Rough figures, taken from calculations and perturbed at random

cubic yttrium sesquioxide, F_O-v_Y by approximate DFT-HSE06 (remark: the host may rearrange around F_O–v_Y(+2); the host may rearrange around F_O–v_Y(+1)) => double donor level (2+/+) above Ev 0.24 eV
alpha-aluminum(III) oxide, Ge_Al-v_O by approximate DFT-HSE06 (remark: Ge_Al–v_O can rearrange into a lower defect) => donor level (+/0) above Ev 5.83 eV
HfZrO4 (Pc), Y on Hf's site next to a vacancy of O, an ordered alloy by approximate DFT-HSE06 => donor level (+/0) above Ev 4.04 eV
diamond cubic elemental silicon (Fd3̄m, no. 227), Sn_Si-Clᵢ by approximate DFT-HSE06 (remark: Sn_Si–Cl_i(+1) is lower with its parts further apart) => donor level (+/0) above Ev 0.8 eV
BN (F-43m), C on N's site next to a vacancy of B by approximate DFT-HSE06 (remark: C_N–v_B(-3) may not be converged; C_N–v_B can rearrange into a lower defect) => triple acceptor level (2−/3−) above Ev 4.49 eV
hafnon (hafnium(IV) silicate), Al_Si defect by approximate DFT-HSE06 => acceptor level (0/−) above Ev 0.97 eV
2H-aluminium nitride, Ge_Al-v_Al by approximate DFT-HSE06 => acceptor level (0/−) above Ev 2.02 eV
B3 aluminium arsenide, Si_Al-Si_Al by approximate DFT-HSE06 => transition level (2+/0) above Ev 1.86 eV